# Output of a DFT surrogate for real and hypothetical materials

crystal  method  remark  volumetric mass density [g/cm3]
a-Ge–Si–Se (64 at.% Ge, 12 at.% Si and 24 at.% Se)  ML-r2SCAN+rVV10  a learned potential made the glass  4.72
amorphous silicon bismuth aluminum indium oxide (Bi/(Si+Bi+Al+In) = 0.25, Al/(Si+Bi+Al+In) = 0.2, In/(Si+Bi+Al+In) = 0.08)  ML-r2SCAN+rVV10  a learned potential made the glass  4.56
Hf–Y–Al amorphous alloy (56 at.% Hf, 22 at.% Y and 22 at.% Al)  ML-r2SCAN  a learned potential made the glass  9.38
amorphous niobium tantalum lutetium oxide (Ta/(Nb+Ta+Lu) = 0.34, Lu/(Nb+Ta+Lu) = 0.02)  ML-r2SCAN+rVV10  a learned potential made the glass  5.28
a-SiCaBON (25.9 at.% Si, 10.4 at.% Ca, 5.4 at.% B, 33.8 at.% O and 24.4 at.% N)  ML-r2SCAN+rVV10  a learned potential made the glass  2.69
amorphous germanium aluminum oxide (Al/(Ge+Al) = 0.15)  ML-r2SCAN+rVV10  a learned potential made the glass  3.58
a-Ta–Si–N (15 at.% Ta, 8 at.% Si and 77 at.% N)  ML-r2SCAN  a learned potential made the glass  6.06
a-Ni–Cu–S (68 at.% Ni, 19 at.% Cu and 13 at.% S)  ML-r2SCAN  a learned potential made the glass  8.32